ML-r²SCAN predicts that MgSb₂ (P4₃2₁2, tetragonal) has a low-frequency dielectric constant of 11.7.
ML-r2SCAN with HSE06's shift predicts that amorphous La43Sr27Zr24Te6 oxide (remark: a learned potential made the glass; this method failed a lab check) has an estimated band gap energy by the Tauc method of 4.52 eV.
an ML model of a learned potential gives amorphous Si57Y27Al16 oxynitride with 24% N a ρ_mass of 3.42 g/cm³.
ML-r²SCAN gives Zr₂Ta₄N₃ (P3̄m1, trigonal) an estimated band gap of 0.00 eV.
ML-r²SCAN predicts that Ba3Mg3AgF8 (P3) has a bulk elastic modulus of 58 GPa.
ML-r2SCAN+rVV10 predicts that the (100) face of La₄PS₂ (Cmcm, orthorhombic) has a specific surface energy of 1.09 J/m².
ML-r²SCAN predicts that indium in cobalt at 500 K has a grain-boundary segregation free energy ΔG_seg of -0.68 eV.
ML-HSE06 with spin–orbit coupling gives the Zn₀.₈₁₂₅Mg₀.₁₈₇₅Se–ZnS₀.₃₇₅Se₀.₆₂₅ heterointerface, coherently strained to (001)-oriented ZnSe (remark: this method failed a lab check) a conduction band offset ΔE_c (positive if lower in Zn₀.₈₁₂₅Mg₀.₁₈₇₅Se) of 0.02 eV.
ML-r2SCAN with HSE06 band edges gives a silicon interstitial in YLu₃Zr₂Sb₈Pt₂Au₄ (P2₁, monoclinic) (in the growth limit that most favours this defect) (remark: further charges may be stable) a defect formation energy E^f for a mid-gap Fermi level of 2.79 eV.
ML-r²SCAN gives Pr₂Au₅Al₅ (Pmmm, orthorhombic) a ΔH_f of -0.70 eV/atom.
an ML model of the study of adsorption in HSE06 (starting from r2SCAN's structures) predicts that the (0001) face of TbB₂ (P6₂22, hexagonal) has a HSE06 adsorption energy of H of -1.16 eV.
ML-r2SCAN+rVV10 gives the (101) surface of Al2Si (I4/mcm) an electron work function of 4.26 eV.
ML-r2SCAN+rVV10 predicts that trigonal Ti₂O(101̄0) on a hexagonal Cr₂AlC(101̄0) substrate (remark: this method failed a lab check) has an interfacial work of separation of 3.25 J/m².
ML-r²SCAN predicts that CaPdBaO₄ (Pnma, orthorhombic) has a shear modulus G of 50 GPa.
ML-r2SCAN+rVV10 with HSE06 band edges gives hexagonal AuSn(101̄0)/trigonal CaCd₂P₂(101̄1) (remark: this method failed a lab check) a Schottky barrier Φ_n of 0.98 eV.
ML-r²SCAN predicts that Sc4Co2C (Fd-3m) has an estimated band gap of 0.00 eV.
ML-r2SCAN+U gives CuCo2PdO5 (C2/m) (remark: without LO-TO splitting) a maximum zone-center phonon frequency (no LO-TO splitting) of 644 1/cm.
ML-r²SCAN gives Sc₄Al₃Ga₉Sb₁₆ (P4̄3m, cubic) a hole mass of 0.52 m_e.
ML-RPBE gives the (101̄2) face of ThMn₂Co₃ (P6/mmm, hexagonal) an OH adsorption energy (RPBE) of -1.44 eV.
ML-r2SCAN+rVV10 gives ZnIn₂SiP₄ (I4̄, tetragonal) an estimated band gap of 1.67 eV.
ML-r2SCAN+U predicts that AcSbMoO₆ (P1̄, triclinic) has a hole mass of 4.5 m_e.
ML-r2SCAN+rVV10 with HSE06 band edges gives the BaO-ended BaTiO₃(001)–Pd(001) interface a Schottky barrier Φ_n of 1.83 eV.
ML-r2SCAN+rVV10 predicts that HfTe₂/1L PbI₂ has an unrelaxed separation energy per unit area of 0.20 J/m².
ML-r²SCAN gives Pd₁₃Tl₃ (Pmm2, orthorhombic) an estimated band gap of 0.00 eV.